Task: estimate the ML-DFT (r2SCAN) result for Sr3Al3Cu4Ge8Ru4 [Immm].
Answer: compression modulus 106 GPa

Task: estimate the ML-r2SCAN+rVV10 result for nickel(001)/calcium titanate (100) (remark: this method failed a lab check).
Answer: work of separation 1.55 J m⁻²

Task: estimate the ML-r2SCAN+rVV10 with HSE06 band edges result for Ag2BaS2(0001) [P-3m1] deposited on BaPdS2(010) [Cmcm].
Answer: barrier height for holes going from Ag2BaS2 to BaPdS2 -0.17 eV

Task: estimate the ML-r2SCAN with HSE06 band edges result for the point defect Zn(Mg) in tetragonal strontium magnesium molybdenum oxide (remark: further charges may be stable).
Answer: (+/0) defect level above the top of the valence band 0.84 eV